Rough figures, taken from calculations and perturbed at random

Task: estimate the approximate HSE result for the Sc-Sc pair (Sc_{Si}–Sc_{Si}) in 4H-SiC.
Answer: acceptor level (0/-) above Ev 0.56 eV

Task: estimate the approximate HSE result for the Cl-vacancy pair (Cl_{Se}–V_{W}) in 2H-WSe2.
Answer: acceptor level (0/-) above Ev 0.18 eV

Task: estimate the approximate HSE result for C on Al's site next to Ge on Al's site in alpha-Al2O3 in R-3c.
Answer: double donor level (2+/+) above Ev 4.11 eV

Q: What does approximate HSE give for the Ca-Li pair (Ca_{Ga}–Li_{Ga}) in GaN (gallium nitride) (remark: the host may rearrange around Ca_Ga–Li_Ga(+1); the host may rearrange around Ca_Ga–Li_Ga(0))?
A: The donor level (+/0) above Ev is 0.37 eV.

Q: What does approximate HSE give for N on P's site next to S on P's site in zinc-blende GaP in F-43m (remark: the host may rearrange around N_P–S_P(-1))?
A: The transition level (+/-) above Ev is 2.06 eV.

Q: What does approximate HSE give for the vacancy-H pair (V_{F}–H_{i}) in CaF2 (calcium fluoride) in Fm-3m, no. 225 (remark: the atom fills the vacancy; at or just beyond a band edge in HSE06)?
A: The transition level (0/2-) above Ev is 9.48 eV.

Q: What does approximate HSE give for the Mg-W pair (Mg_{Hf}–W_{Hf}) in monoclinic HfO2?
A: The acceptor level (0/-) above Ev is 3.4 eV.